Estimated by a model fitted to DFT

| compound | functional | remark | work of separation W_sep [J/m2] |
|---|---|---|---|
| P-62m Pt2Ge(11-21) on I41/amd BaCu2O2(100) | ML-predicted r2SCAN+rVV10 | this method failed a lab check: work of separation | 1.3 |
| Nb (111) on a HfTe2 (0001) substrate | ML-predicted r2SCAN+rVV10 | - | 1.71 |
| LiTl (100) on a Xe (100) substrate | ML-predicted r2SCAN+rVV10 | this method failed a lab check: work of separation | 0.18 |
| triclinic HfZrO4 (001) [baddeleyite (001)] on a SnO (001) substrate | ML-predicted r2SCAN+rVV10 | - | 0.78 |
| NbAu2 (10-10) on a MnPS3 (001) substrate | ML-predicted r2SCAN+rVV10 | this method failed a lab check: work of separation | 2.04 |
| NbP (101) on a BiTi8O7 (010) substrate | ML-predicted r2SCAN+rVV10 | - | 2.11 |
| Fd-3m LaMg2(100) on P4/nmm CaHCl(001) | ML-predicted r2SCAN+rVV10 | this method failed a lab check: work of separation | 0.27 |
| P63/mcm Ta5N6(0001) on P6/mmm YCo5(0001) | ML-predicted r2SCAN+rVV10 | - | 4.21 |
| P63/mmc Tc(10-11) on P63/mmc Mg(0001) | ML-predicted r2SCAN+rVV10 | - | 2.93 |
| Ti2AlN (0001) on a Ti3O (0001) substrate | ML-predicted r2SCAN+rVV10 | - | 4.77 |
| Hf3Ge2 (100) on a ZrSi2 (010) substrate | ML-predicted r2SCAN+rVV10 | - | 3.84 |
| LaSn3 (100) on a TaP (001) substrate | ML-predicted r2SCAN+rVV10 | - | 3.68 |
| LaZn (100) on a NiSi (011) substrate | ML-predicted r2SCAN+rVV10 | - | 3.03 |
| MoP (10-10) on a LuN (100) substrate | ML-predicted r2SCAN+rVV10 | this method failed a lab check: work of separation | 1.72 |
| Y3TaO7 (100) on an AlP (110) substrate | ML-predicted r2SCAN+rVV10 | - | 1.32 |
| ScPt3 (110) on a LaTaO4 (100) substrate | ML-predicted r2SCAN+rVV10 | this method failed a lab check: work of separation | 1.87 |
| P4/mmm BaNb4O6(100) on P63/mmc C(0001) | ML-predicted r2SCAN+rVV10 | - | 0.88 |
| WSi2 (001) on a Hf (10-11) substrate | ML-predicted r2SCAN+rVV10 | - | 4.41 |
| SiO2 (100) (P4_12_12) on a BaSnF6 (01-12) substrate | ML-predicted r2SCAN+rVV10 | - | 1.83 |
| P4/mmm TiAl(001) on Pm-3m MgAu(110) | ML-predicted r2SCAN+rVV10 | - | 3.01 |
| KI (100) on a GaAs (100) substrate | ML-predicted r2SCAN+rVV10 | - | 0.27 |
| Mo (110) on a Mo5Si3 (101) (W5Si3 type) substrate | ML-predicted r2SCAN+rVV10 | this method has passed no lab check, and failed one on pairs that react | 4.67 |
| Cmcm Pd3S(111) on P4/mmm MnPd(110) | ML-predicted r2SCAN+rVV10 | - | 2.89 |
| GdTaO4 (001) on a zinc-blende BN (110) substrate | ML-predicted r2SCAN+rVV10 | - | 1.43 |